Estimates for ideal, clean interfaces

crystal	functional	remark	work of separation [J/m²]
P2₁/m Zn₃Mo₂O₉(101)/Fm3̄m CaO(100) interface	ML-estimated r2SCAN+rVV10	-	0.71
Fd-3m C(111) on Fm-3m PbTe(111)	ML-estimated r2SCAN+rVV10	-	1.28
Fm3̄m NaCl(100)/I4mm Pb₂ZrTiO₆(100) [perovskite (110)] interface	ML-estimated r2SCAN+rVV10	-	0.62
Pnma Co2Si(001) on P-3m1 MgI2(0001)	ML-estimated r2SCAN+rVV10	this method failed a lab check: work of separation	0.38
P-3m1 PdTe2(0001) on Fm-3m ZrB12(111)	ML-estimated r2SCAN+rVV10	-	1.5
Fm-3m Rb2S(110) on Pnma Ca2GeO4(010)	ML-estimated r2SCAN+rVV10	-	0.78
P63/mmc Lu(10-11) on P6/mmm VB2(10-12)	ML-estimated r2SCAN+rVV10	-	4.62
P6₃/mmc Zr₃Al₃C₅(0001)/Fm3̄m Pt(110) interface	ML-estimated r2SCAN+rVV10	-	4.64
interface between Re(0001) and ZrSi(111) (FeB type)	ML-estimated r2SCAN+rVV10	this method has passed no lab check, and failed one on pairs that react	3.82
P63/mmc NiSb(10-10) on R-3c InF3(01-12)	ML-estimated r2SCAN+rVV10	this method failed a lab check: work of separation	0.63
P3̄m1 ZrTe₂(0001)/I4₁/amd Sn(101) interface	ML-estimated r2SCAN+rVV10	-	0.5
Pm3̄m NbIr₃(100)/Cmcm NiB(111) interface	ML-estimated r2SCAN+rVV10	-	4.96